Estimated by a model fitted to DFT

Task: estimate the ML-predicted HSE06 result for Mo on Hf's site next to interstitial Cu in monoclinic HfO2 [P21/c].
Answer: reaction energy gain for Mo_Hf(-2) + Cu_i(-1) → Mo_Hf–Cu_i(-3) 0.63 eV

Task: estimate the ML-HSE06 result for arsenic replacing a carbon atom paired with a manganese atom occupying a carbon site in 3C-SiC.
Answer: energy lowering upon pairing, As_C(+1) + Mn_C(0) → As_C–Mn_C(+1) 0.1 eV

Task: estimate the ML-predicted HSE06 result for the nearest-neighbour configuration of substitutional C on the Ga site and one Ga atom in an interstitial position in β-Ga2O3.
Answer: binding energy (positive if they attract) (C_Ga(+1) + Ga_i(+1) + e⁻ → C_Ga–Ga_i(+1)) 2.96 eV